Machine-learning estimates, not calculations

tetragonal Zr3Te(110)/orthorhombic BaTiO3(010) interface by ML-r²SCAN+rVV10 (remark: this method failed a lab check: work of separation) => work of separation 2.41 J/m²
Fm-3m LaH2(110) on Pnma PrScO3(100) by ML-r²SCAN+rVV10 (remark: this method failed a lab check: work of separation) => work of separation 1.32 J/m²
cubic FeRh(111)/cubic SrCl2(111) interface by ML-r²SCAN+rVV10 (remark: this method failed a lab check: work of separation) => work of separation 0.66 J/m²
rhombohedral MgPdF6(01-12)/tetragonal Ba2PbO4(110) interface by ML-r²SCAN+rVV10 => work of separation 1 J/m²